Estimates, from a fitted model

Columns: ML-estimated highest zone-centre phonon frequency [cm⁻¹]; ML-estimated heat of formation [eV/atom]; ML-estimated Debye temperature θ_D [K]; ML-estimated thermal conductivity [W/(cm K)]
YbAl6: 360 -0.22 399 0.295
rhombohedral AgCO (R3m): 1869 -0.30 228 0.0158
Fe0.8Tc0.2B: 759 -0.36 695 0.189
F3N: 1528 -0.56 139 0.0202
Br2O5: 895 0.03 222 0.0219
Ca2Mg0.98Fe0.02As2H4O10: 2128 -2.05 492 0.0231
La2MnNiO6Cd0.074Ca0.026: 656 -2.81 408 0.0285
monoclinic CaRu (C2/m): 279 0.01 248 0.256
Co4NiH6C6S2: 2557 -0.01 363 0.084
CaLa2SnO6: 653 -3.21 430 0.0294
K2CaCu2F8: 564 -2.81 376 0.0186
Ca5Ge6O18Sr: 840 -2.66 570 0.0294
MnGaPd: 224 -0.50 281 0.186
Fe2H4C2P2O9F2: 2806 -1.65 386 0.0181
SrRu2O5.9Se0.1: 664 -1.57 344 0.063
SrGdBr4: 174 -2.25 159 0.0090
ClErTe: 224 -1.96 177 0.0205
Ca2NiWSe6: 299 -1.03 215 0.0100
NdTbO3: 589 -3.80 400 0.0202
K2LiCr(ON)6: 1597 -0.83 311 0.0140
MgCr2Se4: 313 -0.93 266 0.0329
K2NaSc0.99Fe0.01F6: 515 -3.58 401 0.0247
LiMoPS6: 659 -0.61 224 0.0302
Fe0.9Ni0.1Pd3: 227 -0.15 313 0.464
BaVNO2: 1031 -2.32 314 0.0249
tetragonal SrLaScO4 (I4/mmm): 659 -3.68 465 0.0245
Sc4Bi2O9: 764 -2.96 429 0.0298
Er4Sc2O9: 655 -3.95 445 0.064
Cs2Co(MoO4)2: 942 -2.05 234 0.0149
NdGe4Cu6: 279 -0.29 336 0.204
CrPbSe4: 302 -0.44 174 0.0104
Na1.3Cr0.99Ti0.7O4: 822 -2.52 514 0.0304